Estimates from a network trained on simulations for possibly hypothetical materials.

Compound; Symmetry; Case; Method; Remark; Result
RhGaPd; P4/nmm, No. 129; Ga/Pd site exchange, charge: 0; ML-r2SCAN meta-GGA; -; defect formation energy E_form of a closely spaced antisite pair 1.25 eV
Ba2Bi2O5(100); P21/m, No. 11; -; an ML model of the study of adsorption in HSE06+D4 (starting from r2SCAN's structures); -; hydrogen adsorption energy E_ads at the HSE06-D4 level 0.47 eV
Sr2La9Co6Ge14; Cmcm; -; ML-r2SCAN meta-GGA; -; plasma energy ħω_p 1.40 eV
ordered Ca2Sn0.5Si0.5O2; Pmn21, No. 31; -; ML-r2SCAN meta-GGA; -; static dielectric constant ε_0 17.1
MnCrMoF6; P-31c, No. 163; -; ML-r2SCAN+U; -; estimated band-gap energy 2.30 eV
MgCd4O5; P-6m2; -; ML-GGA-PBEsol; -; estimated band-gap energy 0.00 eV
amorphous Al0.6Pr0.4O1.5 on monolayer WSe2; -; -; ML-r2SCAN with hybrid band edges; "a learned potential made the glass; this method failed a lab check; 4f levels left out"; conduction band offset of the insulator with respect to the semiconductor 2.33 eV
dirhodium phosphide/In2AsP(110) interface; -; -; ML-r2SCAN with HSE06 band edges; this method failed a lab check; n-type Schottky barrier height -0.10 eV
Cs6TiSiW2O13; P-6c2, No. 188; -; ML-r2SCANh; without LO-TO splitting; highest phonon wavenumber at q = 0 (without LO–TO splitting) 1022 cm^-1
tantalum diboride/gallium nitride (10-10) interface; -; -; ML-r2SCAN with HSE06 band edges; this method failed a lab check; n-type Schottky barrier height 0.62 eV
amorphous Ge92H8 at 3.220 g/cm³; -; -; ML-r2SCAN+rVV10; a learned potential made the glass; formation energy 0.43 eV atom⁻¹
Y2Ni2O7; Fd-3m, No. 227; -; ML-r2SCAN+U; -; shear modulus of elasticity 114 GPa
TaMoB; Fmmm, No. 69; -; ML-r2SCAN meta-GGA; -; plasma energy ħω_p 4.27 eV
I4/mcm dihafnium silicide (101) deposited on R-3m KNdS2(10-14); -; -; ML-r2SCAN+rVV10 with HSE06 band edges; "this method failed a lab check; 4f levels left out"; n-type Schottky barrier height 0.39 eV
CuAuAl2Te4(103); I-42m, No. 121; -; ML-r2SCAN meta-GGA; -; surface formation energy 0.31 J/m^2
AgBi2TaTe2O10; P-1, No. 2; -; ML-r2SCAN meta-GGA; -; r2SCAN-calculated ε_inf 5.12
SrRuZn3; Pm-3m, No. 221; -; ML-r2SCAN meta-GGA; -; estimated band-gap energy 0.00 eV
RuIrGa2; P4/mmm, No. 123; -; ML-r2SCAN meta-GGA; -; estimated band-gap energy 0.00 eV
amorphous Fe70Si14Zr16; -; -; ML-r2SCAN meta-GGA; a learned potential made the glass; mass density ρ_m 7.02 g/cm3
C20H26FNO2; P1, No. 1; -; ML-HSE06 hybrid DFT; -; electronic dielectric constant 2.52
NiGe3P4(110); I-42m, No. 121; -; an ML model of the study of adsorption in HSE06+D4 (starting from r2SCAN+rVV10's structures); -; E_ads of CO (HSE06+D4) -0.79 eV
Sr2LaAs2; R-3m, No. 166; -; ML-r2SCAN meta-GGA; -; incompressibility 27.9 GPa
ordered CaMg4.5Hg0.5Se3.5S2.5; P21/c, No. 14; -; ML-r2SCAN+rVV10; -; incompressibility 64 GPa
BaSe3; P-421m; (100) surface, from the bulk band edges; ML-r2SCAN+rVV10; -; ionization energy 5.68 eV
BaSn3O4; R3m, No. 160; barium vacancy hopping, ion charge: 2, path: the easiest; ML-r2SCAN on a learned potential's paths; -; migration barrier E_m 1.28 eV
C2/m TaAs2(100) on F-43m ZnSe(110); -; -; ML-r2SCAN+rVV10 with HSE06 band edges; this method failed a lab check; n-type Schottky barrier height 0.88 eV
Hg0.5625Cd0.4375Se/GaSb on Al0.375Ga0.625Sb(110); -; -; ML-HSE06 with spin–orbit coupling; this method failed a lab check; conduction band offset of the second layer with respect to the first layer 1.09 eV
NiAgSb2; P-3m1; -; ML-r2SCAN meta-GGA; -; estimated band-gap energy 0.00 eV
Mg3In2Se6 (2L); -; -; ML-r2SCAN+rVV10; this method failed a lab check; separation energy per unit area 0.263 J/m^2
Hf3ScCo4Ag6Rh; C2, No. 5; -; ML-r2SCAN meta-GGA; -; formation energy -0.17 eV atom⁻¹
Zr; P63/mmc, No. 194; dilute Y impurity; ML-r2SCAN meta-GGA; -; enthalpy of solution from the pure element 0.35 eV
Mg5P3I; Pmma, No. 51; -; ML-HSE06 hybrid DFT; -; estimated band-gap energy 2.26 eV